Output of a DFT surrogate for known or invented materials (not calculations)

Formula  Symmetry  System  Functional  Remark  Result
Ni1 Pt1 Si1  R-3m, rhombohedral  (01-12) slab  ML-RPBE  -  RPBE adsorption energy of CO -1.09 eV
Hf1 Se3  P21/m, monoclinic  Se vacancy migration, path: the easiest  ML-HSE06 on a learned potential's paths  -  diffusion barrier 1.30 eV
Pb2Ti3O8  C2/m  (100) surface  ML-r²SCAN+U  -  E_vac − E_VBM 5.08 eV
amorphous Ge65Ti21W14 oxide  -  -  ML-r²SCAN+rVV10  a learned potential made the glass  energy of formation ΔEf -2.09 eV/atom